Output of a DFT surrogate (not simulated directly).

| formula | symmetry | case | method | remark | result |
|---|---|---|---|---|---|
| W(110) on NaTaO3(001) (orthorhombic perovskite structure) | - | - | ML-r2SCAN+rVV10 with HSE06 band edges | - | Ec − EF at the interface 0.2 eV |
| TiIr/Si(001) metal-semiconductor junction | - | - | ML-r²SCAN | - | interface energy per unit area 0.6 J m⁻² |
| a-B0.8Si0.2O1.6 on a GaSb substrate | - | - | ML-r2SCAN with hybrid band edges | a learned potential made the glass; this method failed a lab check | conduction band offset (B0.8Si0.2O1.6 relative to GaSb) 4.2 eV |
| Be(0001) in contact with NbO(110) (niobium monoxide type) | - | - | ML-r2SCAN+rVV10 | this method failed a lab check | ideal work of separation (W_sep) 2.9 J m⁻² |
| junction between BiScO3 and Ba0.5Sr0.5Zr0.75Sn0.25O3, (001) orientation, at the in-plane lattice constant of Ba0.5Sr0.5Zr0.75Sn0.25O3 | - | - | an ML model of a dielectric-dependent hybrid with spin–orbit coupling | this method failed a lab check | valence band discontinuity ΔEv (positive if higher in BiScO3) 1.1 eV |
| orthorhombic Pr2GaSe | Cmcm, orthorhombic | (132) slab | an ML model of the study of adsorption in HSE06+D4 (starting from r2SCAN's structures) | - | adsorption energy of hydrogen from HSE06 with the D4 dispersion correction -0.5 eV |
| triclinic AlZn6SiSe4NF8 | P-1, triclinic | - | ML-r2SCAN+rVV10 | - | effective mass (holes) 1.6 m0 |
| non-crystalline Sn–As–Te (30 at.% Sn, 41 at.% As and 29 at.% Te) | - | - | ML-r2SCAN with HSE06's shift | a learned potential made the glass; this method failed a lab check | estimated band gap energy by the Tauc method 0.3 eV |
| NbAs2(10-1) (C2/m) on BiSe2(10-1) (C2/m) | - | - | ML-r2SCAN+rVV10 with HSE06 band edges | this method failed a lab check | Ec − EF at the interface 0.4 eV |
| amorphous Ti42Mo23W23Si12 oxide | - | - | ML-r2SCAN+rVV10 | a learned potential made the glass | Young modulus 57 GPa |
| orthorhombic SrLa2H8 | Cmcm, orthorhombic | - | ML-r²SCAN | - | estimated bandgap energy 1.6 eV |
| amorphous B76Si24 oxide | - | - | ML-r2SCAN+rVV10 | a learned potential made the glass | mass density 2.0 g/cc |
| tetragonal tribarium tungstate | I4_1/a, tetragonal | - | ML-r2SCAN+U | - | estimated bandgap energy 3.5 eV |
| orthorhombic Cd2Ga3P3S2 | Pca2_1, orthorhombic | - | ML-r2SCAN+rVV10 | - | E_form -0.6 eV/atom |
| orthorhombic SrRhZn2 | Cmcm, orthorhombic | (100) slab | ML-r²SCAN | - | surface energy per unit area 0.9 J m⁻² |
| non-crystalline SiAlTiOx (Si:Al:Ti = 52:44:4) | - | - | an ML model of a learned potential | - | mass density 2.4 g/cc |
| TiC | Fm-3m | neutral Ti vacancy, Ti-rich | ML-r²SCAN | - | formation enthalpy 8.1 eV |
| orthorhombic BaSrH4S4 | Pnma, orthorhombic | - | ML-r2SCAN+rVV10 | - | compression modulus 27 GPa |
| triclinic Al4Cu5Ni4Au15 | P1, triclinic | - | ML-r²SCAN | - | rigidity modulus 35 GPa |
| P-421m BaTe3(001) on Pnma YScO3(100) | - | - | ML-r2SCAN+rVV10 with HSE06 band edges | - | valence band discontinuity ΔEv (positive if higher in BaTe3) 1.9 eV |
| hexagonal titanium | P6_3/mmc, hexagonal | dilute Mo solute | ML-r²SCAN | - | solution energy relative to the elemental solute 0.6 eV |
| rhombohedral KNdSe2 | R-3m, rhombohedral | interstitial K | ML-HSE | further charges may be stable; 4f levels left out | (+1/0) CTL above the VBM 2.6 eV |
| monoclinic Fe4PbO8 | C2/m, monoclinic | F incorporated on the O sublattice | ML-HSE | further charges may be stable | (+1/0) CTL above the VBM 2.4 eV |
| monoclinic nickel niobate | P2_1/c, monoclinic | (100) slab | ML-r²SCAN | - | E_vac − E_VBM 7.5 eV |